According to ML-r2SCAN, Er4Tm2Cu3Ir6S6O42 (P-1) has a bulk modulus of 120 GPa.

At the ML-r2SCAN level, trigonal Au2 Cu2 Mn1 (#150) shows a bulk modulus of 140 GPa.